Note: every value here is a machine-learned estimate of the named method's result; none was calculated or measured. Some random noise has been added.

Entry for an extra H atom between lattice sites at the interface that Si(110) forms with BaGe6 (remark: an idealized interface): surrogate r2SCAN dopant segregation energy (best interface site relative to the semiconductor interior, negative if the interface is preferred) = about -0.8 eV.
According to surrogate r2SCAN, the best-site segregation energy (interface minus semiconductor interior) for the Ti interstitial at the interface that Si(111) forms with In (remark: an idealized interface) equals -0.5 eV.
The surrogate r2SCAN interface segregation energy for a substitutional Bi atom at the plane of contact between GdSi and Ge(110) (remark: an idealized interface) is about -2.0 eV.
With surrogate r2SCAN, the segregation energy for N at an interstitial site at the boundary between Ge(110) and a film of Nb3Ge (remark: an idealized interface) is -3.3 eV.
The surrogate r2SCAN data give the segregation energy (dopant energy at the best interface site minus that inside the semiconductor) for the P-on-Si substitution at the PdGa5/Si(110) interface (remark: an idealized interface) as about -1.1 eV.
Surrogate r2SCAN puts the energy of segregation (dopant at the optimal interface site minus dopant in the semiconductor) for an extra Nb atom between lattice sites at the Y/SiGe(001) interface (remark: an idealized interface) at -1.8 eV.
In the case of interstitial Ni placed at the Ca5Ge3-on-SiGe(001) interface (remark: an idealized interface), the solute segregation energy (energy with the dopant at its preferred interface site less that with it in the semiconductor) from surrogate r2SCAN is -1.1 eV.
The surrogate r2SCAN number for the segregation energy (best interface site versus semiconductor bulk, negative values favour pile-up) of the Mo interstitial at the interface of Si(110) with an overlayer of Ni3B (relaxed from COD 8102955) (remark: an idealized interface) is about -3.03 eV.
